Estimates, from a fitted model

Note that the room-temperature ML-estimated elastic constant C33 of RbV0.04Ni0.96Cl3 is 45 GPa.